monolayer BiOCl on WSi2(110) by ML-r2SCAN+rVV10 with HSE06 band edges (remark: this method failed a lab check) -> Schottky barrier to the conduction band -0.4 eV
single-layer MoSi2N4 on a NbN(100) electrode by ML-r2SCAN+rVV10 with HSE06 band edges (remark: this method failed a lab check) -> Schottky barrier to the conduction band -0.2 eV
monolayer MoS2 on PdTe2 by ML-r2SCAN+rVV10 with HSE06 band edges (remark: this method failed a lab check) -> Schottky barrier to the conduction band 0.7 eV
single-layer GeS on a ZrN(100) electrode by ML-r2SCAN+rVV10 with HSE06 band edges (remark: this method failed a lab check) -> Schottky barrier to the conduction band 0.4 eV
single-layer PtTe2 on an As(0001) electrode by ML-r2SCAN+rVV10 with HSE06 band edges (remark: this method failed a lab check) -> Schottky barrier to the conduction band 0.4 eV
single-layer antimonene on a NiSi2(110) electrode by ML-r2SCAN+rVV10 with HSE06 band edges (remark: this method failed a lab check) -> Schottky barrier to the conduction band 0.8 eV
single-layer MoSi2N4 on a Ta(100) electrode by ML-r2SCAN+rVV10 with HSE06 band edges (remark: this method failed a lab check) -> Schottky barrier to the conduction band 0.0 eV
single-layer PtTe2 on a Ni(100) electrode by ML-r2SCAN+rVV10 with HSE06 band edges (remark: this method failed a lab check) -> Schottky barrier to the conduction band 1.0 eV